{"compound": "SrNi7As2", "space_group": "I4/mmm", "system": "(103) surface", "method": "ML-r2SCAN", "surface energy [J/m2]": 1.0}
{"compound": "Sr2OBr2", "space_group": "Ibam, #72", "system": "(101) slab", "method": "ML-r2SCAN", "surface energy [J/m2]": 0.3}
{"compound": "scandium tantalum nitride ScTa3N6", "space_group": "Cmme, #67", "system": "(201) slab", "method": "ML-r2SCAN", "surface energy [J/m2]": 1.2}
{"compound": "Sc-Ni-Sn compound Sc5Ni2Sn", "space_group": "I4/mcm, #140", "system": "(112) slab", "method": "ML-r2SCAN", "surface energy [J/m2]": 1.3}
{"compound": "barium strontium magnesium telluride Ba3Sr7Mg4Te14", "space_group": "R-3, #148", "system": "(10-14) slab", "method": "ML-r2SCAN+rVV10", "surface energy [J/m2]": 0.5}
{"compound": "cerium copper silicide Ce3CuSi2", "space_group": "Pnma, #62", "system": "(101) slab", "method": "ML-r2SCAN", "surface energy [J/m2]": 1.0}
{"compound": "InGe2SbSe5", "space_group": "P3m1, #156", "system": "(0001) slab", "method": "ML-r2SCAN+rVV10", "surface energy [J/m2]": 0.2}
{"compound": "Pr-Zn-Ta compound Pr2ZnTa7", "space_group": "P-4m2, #115", "system": "(112) slab", "method": "ML-PBEsol", "surface energy [J/m2]": 1.8}